Machine-learning estimates, not calculations

tetragonal BaHI(001)/fluorite CaF2(111) / ML-predicted r2SCAN+rVV10 / work of separation 0.18 J/m²
orthorhombic Y4C5(010)/cubic ZrN(100) / ML-predicted r2SCAN+rVV10 / work of separation 2.16 J/m²
tetragonal Hf5Te4(110)/CsCl-type PrCd(100) / ML-predicted r2SCAN+rVV10 / work of separation 1.58 J/m²
1T'-MoTe2(001)/rhombohedral ZnSnF6(01-12) / ML-predicted r2SCAN+rVV10 (remark: this method failed a lab check: work of separation) / work of separation 0.18 J/m²
cubic VN(100)/tetragonal Rb2CaH4(001) / ML-predicted r2SCAN+rVV10 (remark: this method failed a lab check: work of separation) / work of separation 0.47 J/m²
fcc Cu(110)/orthorhombic GeF2(101) / ML-predicted r2SCAN+rVV10 (remark: this method failed a lab check: work of separation) / work of separation 0.9 J/m²
P63/mmc Zr(0001) on C2/c Cu6Sn5(110) / ML-predicted r2SCAN+rVV10 / work of separation 3.02 J/m²
tetragonal Ta2Ni(101)/rhombohedral LiPb(10-11) / ML-predicted r2SCAN+rVV10 / work of separation 2.56 J/m²
bcc Li(110)/perovskite LaLuO3(001) / ML-predicted r2SCAN+rVV10 (remark: this method failed a lab check: work of separation) / work of separation 1.23 J/m²
Pmn21 AgCd2GaS4(010) on Fm-3m PbTe(111) / ML-predicted r2SCAN+rVV10 / work of separation 0.35 J/m²
hexagonal Ti(10-11)/fluorite CaF2(111) / ML-predicted r2SCAN+rVV10 (remark: this method failed a lab check: work of separation) / work of separation 0.94 J/m²
fcc Th(111)/hexagonal Sc2O2S(0001) / ML-predicted r2SCAN+rVV10 (remark: this method failed a lab check: work of separation) / work of separation 1.82 J/m²
hexagonal Ti2AlC(0001)/C15 ScNi2(111) / ML-predicted r2SCAN+rVV10 / work of separation 4.61 J/m²
tetragonal Ca2ZnN2(001)/trigonal SrMg2As2(10-11) / ML-predicted r2SCAN+rVV10 / work of separation 0.78 J/m²
Cmcm LaRh(111) on Immm Nb3B4(001) / ML-predicted r2SCAN+rVV10 / work of separation 3.11 J/m²
P6/mmm TaB2(10-11) on Cmcm ScSi(010) / ML-predicted r2SCAN+rVV10 / work of separation 2.21 J/m²
cubic Ba3SnO(111)/trigonal SnS2(0001) / ML-predicted r2SCAN+rVV10 (remark: this method failed a lab check: work of separation) / work of separation 1.45 J/m²
cubic Ti2C(111)/cubic LaCd(111) / ML-predicted r2SCAN+rVV10 / work of separation 2.52 J/m²
tetragonal FePd(001)/monoclinic Ga2O3(100) / ML-predicted r2SCAN+rVV10 (remark: this method failed a lab check: work of separation) / work of separation 1.81 J/m²
tetragonal Cr5B3(101)/tetragonal CuAl2(110) / ML-predicted r2SCAN+rVV10 / work of separation 3.96 J/m²
Rh(001) on AlN(11−20) (wurtzite structure) / ML-predicted r2SCAN+rVV10 (remark: this method failed its lab check) / work of separation 2.7 J/m²
Ce(111)/Ta-ended Ta2N(0001) (ε-Fe2N structure) / ML-predicted r2SCAN+rVV10 (remark: this method has passed no lab check, and failed one on pairs that react) / work of separation 3.48 J/m²
rhombohedral InF3(10-14)/trigonal Mg3Nb6O11(11-20) / ML-predicted r2SCAN+rVV10 / work of separation 2.37 J/m²
Cmcm NiB(110) on Pmn21 Cu2MgSiS4(010) / ML-predicted r2SCAN+rVV10 (remark: this method failed a lab check: work of separation) / work of separation 1.33 J/m²
P63/mmc MoS2(0001) on I-42m Cu2CdGeTe4(103) / ML-predicted r2SCAN+rVV10 / work of separation 0.26 J/m²
Fm-3m Ag(110) on I-43d Th3P4(110) / ML-predicted r2SCAN+rVV10 (remark: this method failed a lab check: work of separation) / work of separation 1.52 J/m²
Pnma Sb2Se3(100) on Fm-3m ThO2(110) / ML-predicted r2SCAN+rVV10 / work of separation 0.4 J/m²
Im-3m W(111) on Fm-3m CdF2(111) / ML-predicted r2SCAN+rVV10 (remark: this method failed a lab check: work of separation) / work of separation 1.61 J/m²
tetragonal SrGa4(112)/tetragonal Sr2TiO4(001) / ML-predicted r2SCAN+rVV10 (remark: this method failed a lab check: work of separation) / work of separation 0.72 J/m²
hcp Lu(10-10)/orthorhombic Si2N2O(100) / ML-predicted r2SCAN+rVV10 (remark: this method failed a lab check: work of separation) / work of separation 4.18 J/m²
fcc Pt(110)/rhombohedral Fe2O3(01-12) / ML-predicted r2SCAN+rVV10 (remark: this method failed a lab check: work of separation) / work of separation 1.97 J/m²
P63/mmc C(0001) on P63/mmc MoSe2(0001) / ML-predicted r2SCAN+rVV10 (remark: this method failed a lab check: work of separation) / work of separation 0.37 J/m²